Estimates, from a fitted model

Table. ML-estimated lattice thermal conductivity [W/mK].
Ce0.98Os4O11.9592S0.1208: 6.2
Sn3Cu4Be2Te9: 3.1
In0.08Ga0.92Sb: 11
Gd3SnSbTe8Se3: 0.8
AuRhTa: 5.2
LaIrSb: 2.2
InNiSc: 5.2
PbTiSb2: 2.0
GeTeS: 2.2
MgFe0.4Co0.6Sb: 2.8
BaKBS3: 0.79
Nb0.7912In0.0688CoSb: 3.3
Mg2Er3SrAs3P2: 2.6
Pb6Ga2Ca5: 1.1
orthorhombic FeS3Sm (space group No. 57): 2.6
Be0.294Ca0.686Fe4Sb12.08: 1.6
YbMg2P2: 4.7
RuGe0.07Sb2Te0.93: 1.5
TaMo3S8: 19
MnBiSeO (space group P4/nmm): 1.5
SiGe6Rh: 3.6
Pr0.9Fe3.96Ir0.04Sb12: 1.3
BeAgAs (space group I-4c2): 2.6
Hg0.17Zn0.83Se: 2.2